Surrogate-model predictions

ML-predicted HSE06 predicts that a complex of Mg occupying one Zn site and substitutional Cl on the O site at nearest-neighbour separation in wurtzite ZnO has an equilibrium binding energy at the conduction band's bottom of -0.11 eV.
ML-HSE06 predicts that the Be_Si-Sb_C pair in 4H-SiC has a binding energy of the +2 complex of 3 eV.
ML-HSE06 gives one Nb atom in place of a host Hf atom paired with a single F interstitial at nearest-neighbour distance in m-HfO2 a binding energy for Nb_Hf(+1) + F_i(-1) → Nb_Hf–F_i(0) of 0.35 eV.
ML-predicted HSE06 gives an extra K atom between lattice sites in the first coordination shell of substitutional Be on the Ga site in α-GaN a binding energy in the neutral charge state of 3.69 eV.
ML-estimated HSE06 gives a complex of Hf replacing a Zr atom and a Ni atom at an interstitial site in monoclinic ZrO2 a binding energy evaluated at the host's own trapped hole's level of -0.02 eV.
estimated HSE06 predicts that a complex of H at an interstitial site and a single C interstitial at nearest-neighbour separation in HfZrO4 in Pc (an ordered alloy) has a complex binding energy, C_i(+4) + H_i(+1) → C_i–H_i(+5) of -0.3 eV.
surrogate HSE06 gives Ge on the Al site paired with interstitial Cu in α-Al2O3 a binding energy associated with Ge_Al(-1) + Cu_i(-1) → Ge_Al–Cu_i(-2) of 1.55 eV.
ML-HSE06 gives substitutional aluminum on the indium sublattice next to hafnium replacing an indium atom in crystalline InGaZnO4, with Ga and Zn ordered in rows a binding energy (positive if they attract) (Al_In(0) + Hf_In(+1) → Al_In–Hf_In(+1)) of 0.09 eV.
surrogate HSE06 predicts that Hf on La's site next to In on La's site in hexagonal La2O3 has a binding energy (positive if they attract) (Hf_La(-1) + In_La(-2) → Hf_La–In_La(-3)) of 0.22 eV.
surrogate HSE06 gives magnesium replacing an aluminum atom next to niobium in place of one aluminum atom in wurtzite AlN a complex binding energy for total charge -1 of 0.11 eV.
ML-predicted HSE06 predicts that the 1NN complex of the Zn-on-Si substitution with one Li atom in place of a host Si atom in silicon has a binding energy at E_F = the valence band's top of 1.85 eV.
ML-HSE06 gives a Sn atom occupying a B site beside a Nb atom occupying a B site in BN in F-43m a pair binding energy at total charge +3 of -1.27 eV.
ML-estimated HSE06 gives a nearest-neighbor pair of interstitial oxygen and a molybdenum atom occupying a gallium site in β-Ga2O3 in C2/m a fixed-charge binding energy (q = +3) of -0.04 eV.
ML-estimated HSE06 gives the first-neighbour pair formed by the Zr-on-In substitution and a single P atom replacing In in bixbyite In2O3 in Ia-3 a binding energy (positive if they attract) (P_In(+2) + Zr_In(+1) → P_In–Zr_In(+3)) of -0.23 eV.
estimated HSE06 gives the Sb_Ga-O_i complex in zinc-blende GaAs a binding energy (positive if they attract) (Sb_Ga(+2) + O_i(0) → Sb_Ga–O_i(+2)) of 0.03 eV.
ML-estimated HSE06 gives Be on C's site next to Sb on C's site in diamond a stabilization energy of the pair in Be_C(-1) + Sb_C(+1) → Be_C–Sb_C(0) of 2.85 eV.